ML estimates for real and hypothetical materials (not simulated directly)

With ML-r2SCAN+rVV10, we obtain for triclinic C<sub>14</sub>H<sub>20</sub>MnN<sub>2</sub>O<sub>10</sub> [#2] a ΔE to next VB (same spin) of 0.225 eV. With ML-r2SCAN+rVV10, we obtain for orthorhombic RbCuNpSe<sub>3</sub> [#63] a ΔE to next VB (same spin) of 0.016 eV. Calculations on monoclinic NiAl<sub>2</sub>O<sub>5</sub> [#12] with ML-r2SCAN+U yield a ΔE to next VB (same spin) of 0.105 eV. Calculations on hexagonal KUTe<sub>2</sub> [#194] with ML-r2SCAN+rVV10 yield a ΔE to next VB (same spin) of 0.001 eV. With ML-r2SCAN+U, we obtain for orthorhombic CsYMnO<sub>3</sub> [#63] a ΔE to next VB (same spin) of 0.010 eV. Calculations on orthorhombic LiCoPdO<sub>4</sub> [#74] with ML-r2SCAN+U yield a ΔE to next VB (same spin) of 0.011 eV. With ML-DFT (r2SCAN), we obtain for trigonal K<sub>3</sub>Fe<sub>2</sub>Br<sub>9</sub> [#164] a ΔE to next VB (same spin) of 0.009 eV. Calculations on tetragonal NiCaF<sub>4</sub> [#140] with ML-DFT (r2SCAN) yield a ΔE to next VB (same spin) of 0.002 eV. Calculations on monoclinic Pr<sub>10</sub>H<sub>18</sub>MnN<sub>4</sub>O<sub>10</sub> [#12] with ML-r2SCAN+U+rVV10 yield a ΔE to next VB (same spin) of 0.210 eV. Calculations on NaIrBr4 [C2/c] with ML-r2SCAN+U+rVV10 yield a ΔE to next VB (same spin) of 0.012 eV. Calculations on Tl4KNp3O12 [P21] with ML-DFT (r2SCAN) yield a ΔE to next VB (same spin) of 0.050 eV. With ML-r2SCAN+rVV10, we obtain for monoclinic Tl<sub>2</sub>LaPuS<sub>4</sub> [#10] a ΔE to next VB (same spin) of 0.210 eV.